Values estimated by a neural network for possibly hypothetical materials

Ra2PbO4 (I4/mmm) (evaluated at temperature T = 300 K) was studied in ML-r²SCAN, where its monoisotopic lattice thermal conductivity equals 2.83 W/m-K. Li8SiTe6 (P6_3cm) (evaluated at temperature T = 300 K) was studied in ML-r²SCAN, where its monoisotopic lattice thermal conductivity equals 1.40 W/m-K. Within ML-r²SCAN, LiMg3AlTe5 (C222) (temperature: 300) is found to have an average lattice thermal conductivity κL at 300 K without isotope scattering (Boltzmann transport equation, r2SCAN) of 7.0 W/m-K. Within ML-r2SCAN+rVV10, Sb2Te2Se (Cc) (evaluated at temperature T = 300 K) is found to have a monoisotopic lattice thermal conductivity of 1.12 W/m-K. Ba8Fe7SiF36 (I4mm) (evaluated at temperature T = 300 K) was studied in ML-r2SCAN+U, where its monoisotopic lattice thermal conductivity equals 0.88 W/m-K. Within ML-r²SCAN, LaInOSe2 (P4/nmm) (evaluated at temperature T = 300 K) is found to have a monoisotopic lattice thermal conductivity of 3.6 W/m-K. Cs3RbRe2N6 (Aem2) was studied in ML-r²SCAN, where its average lattice thermal conductivity κL at 300 K without isotope scattering (Boltzmann transport equation, r2SCAN) equals 0.88 W/m-K. Within ML-r2SCAN+rVV10, Mg2VN3 (Cmc2_1) is found to have an average lattice thermal conductivity κL at 300 K without isotope scattering (Boltzmann transport equation, r2SCAN) of 37 W/m-K. Zn4Bi2Se5S2 (R3m) was studied in ML-r²SCAN, where its average lattice thermal conductivity κL at 300 K without isotope scattering (Boltzmann transport equation, r2SCAN) equals 1.96 W/m-K. zinc metasilicate (R3c) (evaluated at temperature T = 300 K) was studied in ML-r²SCAN, where its monoisotopic lattice thermal conductivity equals 10.9 W/m-K. Within ML-r2SCAN+rVV10, Cs2Hg3S4 (C2/c) (evaluated at temperature T = 300 K) is found to have a monoisotopic lattice thermal conductivity of 0.45 W/m-K. Within ML-r²SCAN, Cs4CdGa12Sb6P4 (I-42m) is found to have an average lattice thermal conductivity κL at 300 K without isotope scattering (Boltzmann transport equation, r2SCAN) of 2.70 W/m-K. Within ML-r²SCAN, Mn3MoO6 (R-3) is found to have an average lattice thermal conductivity κL at 300 K without isotope scattering (Boltzmann transport equation, r2SCAN) of 2.11 W/m-K. C5H5AgO4 (C2/c) was studied in ML-r2SCAN+rVV10, where its average lattice thermal conductivity κL at 300 K without isotope scattering (Boltzmann transport equation, r2SCAN) equals 1.21 W/m-K. Within ML-r2SCAN+rVV10, Ca2MgSi2O7 (P-421m) is found to have an average lattice thermal conductivity κL at 300 K without isotope scattering (Boltzmann transport equation, r2SCAN) of 1.88 W/m-K. Within ML-r²SCAN, La3NiTlS7 (P6_3) (evaluated at temperature T = 300 K) is found to have a monoisotopic lattice thermal conductivity of 1.15 W/m-K. Within ML-r²SCAN, BaZrGe2O7 (C2) (at 300 K) is found to have a monoisotopic lattice thermal conductivity of 3.8 W/m-K. Within ML-r2SCAN+U+rVV10, Na3CeI4Br2 (C2) (evaluated at temperature T = 300 K) is found to have a monoisotopic lattice thermal conductivity of 0.57 W/m-K. Within ML-r2SCAN+rVV10, LiCuSnTe2 (Pnma) is found to have an average lattice thermal conductivity κL at 300 K without isotope scattering (Boltzmann transport equation, r2SCAN) of 0.64 W/m-K. SrCa4(AsO4)3F (P6_3) (evaluated at temperature T = 300 K) was studied in ML-r²SCAN, where its monoisotopic lattice thermal conductivity equals 1.25 W/m-K. K2AgVS4 (Fddd) (evaluated at temperature T = 300 K) was studied in ML-r2SCAN+rVV10, where its monoisotopic lattice thermal conductivity equals 0.49 W/m-K. RhSmO3 (P6322) was studied in ML-r²SCAN, where its average lattice thermal conductivity κL at 300 K without isotope scattering (Boltzmann transport equation, r2SCAN) equals 9.0 W/m-K. Within ML-r²SCAN, CaB2O4 (Pbcn) is found to have an average lattice thermal conductivity κL at 300 K without isotope scattering (Boltzmann transport equation, r2SCAN) of 4.8 W/m-K. MgIn2SnN4 (P2) was studied in ML-r²SCAN, where its average lattice thermal conductivity κL at 300 K without isotope scattering (Boltzmann transport equation, r2SCAN) equals 48 W/m-K.